# Values estimated by a neural network for materials that may not exist (not first-principles results)

an ML model of the study of a defect (r2SCAN+rVV10, against HSE06's band edges) run on InMg2AgSe4 (#8), Cu interstitial (remark: further charges may be stable) finished: defect's formation energy in mid-gap, under the growth that favours it = 0.77 eV
ML-r2SCAN+rVV10 with HSE06 band edges run on SiTeS (#154), S-site B, optimal growth conditions for forming the defect (remark: further charges may be stable) finished: formation energy with Fermi level in mid gap = 2.31 eV
ML-r2SCAN+rVV10 with HSE06 band edges run on SnAu2ZnS4 (#12), Sn-site Ca, optimal growth conditions for forming the defect (remark: further charges may be stable) finished: formation energy with Fermi level in mid gap = 1.85 eV
an ML model of the study of a defect (r2SCAN, against HSE06's band edges) run on MoTcMg2Ca2O8 (#8), H interstitial (remark: further charges may be stable) finished: defect's formation energy in mid-gap, under the growth that favours it = 0.78 eV